Machine-learning estimates, not calculations

1. delafossite PtCoO₂ (0001) on CsCl-type ThTe (111): ML-estimated r²SCAN+rVV10 W_sep 5.28 J m⁻²
2. interface between Al (001) and corundum-type In₂O₃ (112̄0): ML-estimated r²SCAN+rVV10 (remark: this method failed a lab check: a work of adhesion's change between two substrates) W_sep 2.48 J m⁻²
3. MAX-phase Ti₂AlN (0001) on cubic YZn (100): ML-estimated r²SCAN+rVV10 W_sep 3.7 J m⁻²
4. Pnma Ir2Si(010) on Fm-3m PbS(110): ML-estimated r²SCAN+rVV10 (remark: this method failed a lab check: work of separation) W_sep 1.6 J m⁻²
5. P3121 BaZnO2(01-12) on Fm-3m MgO(100): ML-estimated r²SCAN+rVV10 W_sep 0.86 J m⁻²
6. tetragonal TaAs (001) on MoSi2-type TaNi₂ (001): ML-estimated r²SCAN+rVV10 W_sep 4.34 J m⁻²
7. Im-3m W(111) on P21/m In6S7(001): ML-estimated r²SCAN+rVV10 (remark: this method failed a lab check: work of separation) W_sep 2.63 J m⁻²
8. rhombohedral RbNdSe₂ (101̄4) on tetragonal TeO₂ (101): ML-estimated r²SCAN+rVV10 W_sep 0.75 J m⁻²